Machine-learning estimates, not calculations

[ML-estimated HSE06] α-Al2O3, substitutional carbon on the oxygen sublattice next to tellurium at an oxygen site (remark: shallow levels aren't counted): location of ε(+3/+2) above the valence band edge = 1.86 eV
[ML-predicted HSE06] 2H-WS2 in P63/mmc, nearest-neighbour configuration of the Cd_W substitutional defect and Se occupying one S site: neutral-state association energy = 0.17 eV
[ML-HSE06] rutile SnO2 in P42/mnm, Te on O's site next to interstitial Li (remark: shallow levels aren't counted): location of ε(+5/+3) above the valence band edge = 0.38 eV
[ML-estimated r2SCAN] CoSi2, Zn_Si–V_Si complex, fluorite-type: rate-limiting migration barrier = 1.83 eV
[ML-estimated HSE06] diamond-cubic Ge, Si_Ge-Zn_Ge pair: charge-neutral pair binding energy = -0.05 eV
[ML-estimated HSE06] 2H-MoS2 in P63/mmc, nearest-neighbour pair of one Mg atom in place of a host Mo atom and substitutional W on the Mo site: complex binding energy for total charge -1 = 0.03 eV
[estimated HSE06] litharge-type SnO, Na_Sn-Te_O pair: binding energy with the Fermi level at the conduction band's bottom = 0.22 eV
[ML-predicted HSE06] α-quartz SiO2, 1NN complex of the Cu_i defect with a vacancy left by a missing Si atom (remark: shallow levels aren't counted): thermodynamic charge transition level (+1/0) from the valence band = 2.57 eV
[ML-r2SCAN] bixbyite In2O3, Nb substituting In and migrating via a In vacancy in the -1 charge state: rate-limiting migration barrier = 3.09 eV
[ML-HSE06] zinc-blende GaP, C on P's site next to interstitial F: binding energy (positive if they attract) (C_P(-1) + F_i(-1) → C_P–F_i(-2)) = -0.3 eV
[ML-predicted HSE06] monoclinic Ga2O3, vacancy on the Ga sublattice and Li at a site normally held by Ga side by side (remark: shallow levels aren't counted): transition level below conduction band (-3/-4) = 1.55 eV
[ML-HSE06] wurtzite GaN, C_i defect and the Fe-on-Ga substitution on neighbouring sites: binding energy of the neutral pair = 0.96 eV